Predictions of a model fitted to DFT.

With ML-r²SCAN+rVV10, we obtain for the (010) face of monoclinic NiCo3S4 (Cm) a surface energy γ of 0.89 J/m^2.

With ML-r²SCAN+rVV10, we obtain for amorphous N23B43Si34 at 2.561 g/cm³ (remark: a learned potential made the glass) a formation energy of -0.20 eV atom⁻¹.